Estimates for ideal, clean interfaces

MnAs(10$\bar{1}$0) (P6$_3$/mmc) with a ZrSi$_2$(010) (Cmcm) overlayer by estimated r2SCAN+rVV10 → work of separation (WoS) 2.07 J/m2
R-3m PtTe(0001) on Pm-3m CuAu3(110) by estimated r2SCAN+rVV10 → work of separation (WoS) 1.27 J/m2